crystal, space group, theory, result
1L PdSe2/Zr(0001), -, ML-r2SCAN+rVV10, work of adhesion W_adh for rigid separation 5.6 J/m2
BaCdF4, Cmcm, ML-r2SCAN, modulus of rigidity (G) 19 GPa